# Properties predicted by machine learning (not calculations)

| crystal | symmetry | method | remark | estimated band gap [eV] |
|---|---|---|---|---|
| TaNbO5 | P21/c, monoclinic | ML-HSE | - | 4.08 |
| Mg3TiO5 | P21, monoclinic | ML-PBE0 | - | 5.75 |
| Na2AgSbS4 | I-4, tetragonal | ML-HSE | - | 2.40 |
| Ba3SrHf4S12 | C2/m, monoclinic | ML-DD-RSH-CAM with spin-orbit coupling | - | 2.08 |
| La3CoSi3Pb3S18 | P1, triclinic | ML-HSE | - | 1.18 |
| Ti2PoO6 | C2/c, monoclinic | ML-HSE | - | 3.65 |
| TaNb2B3O12 | I41/amd, tetragonal | ML-HSE | - | 4.26 |
| CsErO2 | P63/mmc, hexagonal | ML-HSE | 4f levels left out | 4.25 |
| K2ZrB2PdO8 | Imma, orthorhombic | ML-HSE | - | 2.39 |
| LiV2RuO6 | R3, rhombohedral | ML-HSE | - | 1.39 |
| MnFe16Cu7Pt8O32 | C2, monoclinic | ML-HSE | - | 1.38 |
| Cs6Tl2YTe4F23 | P2/m | ML-HSE | - | 2.98 |
| TlHgAlCl4 | C2/m, monoclinic | ML-HSE | - | 3.81 |
| CuHgBiPS2 | C2221, orthorhombic | ML-HSE | - | 0.03 |
| NaSrBiSe3 | C2/m, monoclinic | ML-HSE | - | 2.09 |
| Sc3O2F5 | Pnma, orthorhombic | ML-HSE | - | 6.72 |
| Na3HoS5 | P63/mmc, hexagonal | ML-DD-r²SCANH with spin-orbit coupling | 4f levels left out | 2.82 |
| NaCrTi2O6 | C2/c, monoclinic | ML-HSE | - | 4.23 |
| BiPSe4 | Cm, monoclinic | ML-HSE | - | 1.43 |
| LaGd3YSc3S12 | Pnma, orthorhombic | ML-DD-r²SCANH with spin-orbit coupling | - | 2.71 |
| CsK2SiF7 | P4/mbm, tetragonal | ML-HSE | - | 8.13 |
| MgLaGaTe4 | Cmc21, orthorhombic | ML-HSE | - | 1.04 |
| Bi2GeS4 | R-3m, rhombohedral | ML-HSE06+D3 | - | 1.15 |
| Na8Tl3Nb2O6F9 | I4/mmm | ML-DD-RSH-CAM with spin-orbit coupling | - | 4.07 |
| Co(IO3)4 | P21, monoclinic | ML-HSE | - | 3.50 |
| Mg3BeTe4 | P-43m, cubic | ML-DD-r²SCANH with spin-orbit coupling | - | 3.55 |
| Fe2SeSO4F8 | P-1, triclinic | ML-HSE | - | 3.78 |
| K3Ho4Ta3Zn3Te18 | I-4, tetragonal | ML-HSE | 4f levels left out | 1.26 |
| Tl2MnAuBr6 | P1, triclinic | ML-HSE | - | 0.45 |
| Ba6Ga2O | P21/c, monoclinic | ML-HSE | - | 0.00 |
| C16H12CaN6O4 | C2/c, monoclinic | ML-HSE | - | 4.01 |
| Au2FeS4 | Fd-3m, cubic | ML-HSE | - | 0.00 |